Output of a DFT surrogate for known or invented materials (not simulated directly):

Calculations on tetragonal B₇AsP₆ (space group P4₂/mcm) (at 300 K) with ML-r²SCAN+rVV10 yield a lattice thermal conductivity without isotope scattering of 234 W/(m K).
With ML-r²SCAN+rVV10, we obtain for monolayer InSe on Sb(01-12) a work of adhesion W_adh for rigid separation of 0.30 J m⁻².
With ML-DFT (r2SCAN), we obtain for a crystalline W₃YN₄ electrode on a-ZrO₂ (remark: a learned potential made the glass; this method failed a lab check) an effective metal work function of 3.80 eV.
With ML-DFT (r2SCAN), we obtain for hexagonal CuTb₃SiSe₇ (space group P6₃) (remark: without LO-TO splitting) a highest optical phonon frequency at Γ of 440 cm^-1.
Calculations on InP(110) contacted by YIr with ML-DFT (r2SCAN) yield a specific interfacial energy of -0.49 J m⁻².
With ML-DFT (r2SCAN), we obtain for Zr4AuGe3 (space group Pmm2) an estimated bandgap energy of 0.00 eV.
With an ML model of a dielectric-dependent hybrid + spin-orbit coupling, we obtain for KₓNa₁₋ₓSbO₃ (x = 0.5)/YScO₃ (substrate: SrTiO₃(001)) (remark: this method failed a lab check) a conduction band offset (YScO₃ relative to K₀.₅Na₀.₅SbO₃) of 3.95 eV.
Calculations on the a-Zn₀.₈Si₀.₂O₁.₂/InP interface with ML-r²SCAN with hybrid band edges (remark: a learned potential made the glass; this method failed a lab check) yield an electron tunneling barrier of 0.91 eV.
With ML-r²SCAN+rVV10 with HSE06 band edges, we obtain for cubic PdCu₃(100) deposited on cubic Rb₂SnCl₆(111) (remark: this method failed a lab check) an electron injection barrier of 0.21 eV.
Calculations on cubic Tc₂TiPa (space group Fm3̄m) with ML-DFT (r2SCAN) yield a bulk modulus B of 186 GPa.
With ML-HSEsol, we obtain for tetragonal BeSiAs₂ (space group I4mm) (remark: without LO-TO splitting) a highest optical phonon frequency at Γ of 573 cm^-1.
With ML-DFT (r2SCAN), we obtain for orthorhombic HfGa₂O₅ (space group Cmcm) a mh* of 1.88 m_0.
With ML-DFT (r2SCAN), we obtain for the (11-1) surface of AgH2F3 (space group C2/c) a surface energy γ of 0.21 J m⁻².
With ML-r²SCAN+rVV10, we obtain for triclinic C₇H₅Br₂PO₂ (space group P1̄) an average electron effective mass of 4.9 m_0.
Calculations on tetragonal In₂V₃Hf₉Sb₂ (space group I4/mmm) with ML-DFT (r2SCAN) yield a plasma frequency ωp of 1.98 eV.
Calculations on monoclinic SnNi₂Te₂Se (space group P2₁) with ML-DFT (r2SCAN) yield an estimated bandgap energy of 0.00 eV.
Calculations on tetragonal Co₅Ru (space group I4/mcm) with ML-DFT (r2SCAN) yield a modulus of rigidity (G) of 93 GPa.
Calculations on rhombohedral NiP₈C₄S₈ (space group R3̄m) with ML-DFT (r2SCAN) yield a bulk modulus B of 24.7 GPa.
With ML-DFT (r2SCAN), we obtain for triclinic Bi₁₂CO₂₀ (space group P1) a bulk modulus B of 45.9 GPa.
With ML-DFT (r2SCAN), we obtain for cubic CaCsF₃ (space group Pm3̄m) a bulk modulus B of 55 GPa.
Calculations on monoclinic Ce₂O₅H₃ (space group Cm) with ML-r²SCAN+U+rVV10 yield a mh* of 3.5 m_0.
With ML-r²SCAN+rVV10, we obtain for rhombohedral CdMgTeS (space group R3m) a mh* of 0.52 m_0.
With ML-DFT (r2SCAN), we obtain for trigonal TaZrAlSr₃O₉ (space group P3m1) an average electron effective mass of 0.91 m_0.
Calculations on amorphous hafnium tin gallium indium oxide (Hf₀.₄₅Sn₀.₃₄Ga₀.₁₈In₀.₀₃O₁.₈₉₅) with ML-r²SCAN+rVV10 (remark: a learned potential made the glass) yield an energy of formation ΔEf of -2.68 eV atom⁻¹.
Calculations on fluorite-type PtIn₂(111) deposited on cubic Na₂S(111), coincidence cell 3 with ML-r²SCAN+rVV10 with HSE06 band edges (remark: this method failed a lab check) yield an electron injection barrier of 1.10 eV.
With ML-r²SCAN+U, we obtain for monoclinic NpCaRa₂O₆ (space group C2/m) a mh* of 13.8 m_0.
Calculations on the (011) orthorhombic TiSc₂N₃ surface (space group Immm) with ML-DFT (r2SCAN) yield a vacuum work function of 2.67 eV.
Calculations on calcium on the yttrium site (Ca(Y)) in hexagonal Ga₃InY₂O₉ (space group P6₃cm) with ML-hybrid DFT (HSE06) (remark: further charges may be stable) yield a trap level Et − Ev (-/0) of 0.82 eV.
With ML-r²SCAN+rVV10, we obtain for amorphous Se-Fe-Sn (38 at.% Fe and 13 at.% Sn, balance Se) (remark: a learned potential made the glass) an energy of formation ΔEf of -0.28 eV atom⁻¹.
Calculations on monoclinic SnZn₇Nb₂Hf₃O₂₀ (space group C2) with ML-vdW-DF-cx yield an estimated bandgap energy of 2.54 eV.
Calculations on Sn(OH)Br (space group P3) with ML-hybrid DFT (HSE06) yield an estimated bandgap energy of 3.22 eV.
With ML-DFT (r2SCAN), we obtain for monoclinic TcLaCaN₄ (space group P2₁/m) an estimated bandgap energy of 2.11 eV.